At the ML-r²SCAN+rVV10 level, a film of Pt₃Sn(111) on yttrium disilicate (110) (thortveitite type) (remark: this method failed a lab check) shows a work of separation of 0.97 J/m².
According to ML-r²SCAN with HSE06's shift, amorphous Ta₂₁.₄Ca₆.₄Si₄.₁O₆₈.₁ (remark: a learned potential made the glass; this method failed a lab check) has an estimated Tauc gap of 4.85 eV.
According to ML-r²SCAN+rVV10 with HSE06 band edges, the triclinic HZO(101) [baddeleyite (-101)]/cubic gallium arsenide (110) heterojunction has a valence offset (film less substrate) of -3.12 eV.
According to ML-r²SCAN, Be₂K₂O₁₅Si₆ [Cmc2₁, orthorhombic] has a bulk modulus of 53 GPa.
According to ML-r²SCAN+rVV10, a Hg₂Se₄TiZn(102) slab [I4̄2m, tetragonal] has an ionization potential of 5.48 eV.
According to ML-r²SCAN, PtCoO₂ on a gallium antimonide (100) substrate has an interface energy of -2.17 J/m².
According to ML-r²SCAN with HSE06 band edges, Cu-site Tb in kiddcreekite (Cu₆S₈SnW) (remark: further charges may be stable; 4f levels left out) has a transition level above valence band (+1/0) of 1.25 eV.
At the ML-r²SCAN+rVV10 level, ML WSSe (Se side down)/iron(100) shows a unrelaxed work of separation of 0.92 J/m².
According to ML-r²SCAN, AlF₁₂GaNa₆ [I4̄2d, tetragonal] has a bulk modulus of 54 GPa.
At the ML-r²SCAN+rVV10 with HSE06 band edges level, a film of lithium(110) on titanium dioxide (001) (anatase structure) shows an electron barrier of -0.07 eV.
At the ML-r²SCAN+rVV10 level, amorphous InGeSbSe (atomic ratio In:Ge:Sb:Se = 6:31:7:56) (remark: a learned potential made the glass) shows a density of 4.88 g/cm³.
According to ML-r²SCAN, LaNbO4 [P2/c] (at 300 K) has an isotopically pure lattice thermal conductivity of 5.5 W/(m K).